Learned estimates of DFT results for possibly hypothetical materials (not simulated directly).

Calculations on Nb15S37N3 [#12] with ML-DFT-r2SCAN yield a ΔH_f of -1.0 eV atom⁻¹.

Calculations on Y5Mn5Zn2Si15Ge3 [P4mm] with ML-DFT-PBEsol yield a ΔH_f of -0.5 eV atom⁻¹.

Calculations on CuPdSc2 [#123] with ML-r2SCAN+rVV10 yield a ΔH_f of -0.6 eV atom⁻¹.

With ML-r2SCAN+rVV10, we obtain for C15H10Cl3HgN3O [P-1] a ΔH_f of -0.1 eV atom⁻¹.

Calculations on AuAgSr [#62] with ML-DFT-r2SCAN yield a ΔH_f of -0.6 eV atom⁻¹.

Calculations on CoBiSeO6 [#163] with ML-r2SCAN+U+rVV10 yield a ΔH_f of -1.2 eV atom⁻¹.

Calculations on Ba2CaGe12Ru12 [Immm] with ML-DFT-r2SCAN yield a ΔH_f of -0.4 eV atom⁻¹.

With ML-DFT-r2SCAN, we obtain for Ca14LaMg [P4/mmm] a ΔH_f of 0.0 eV atom⁻¹.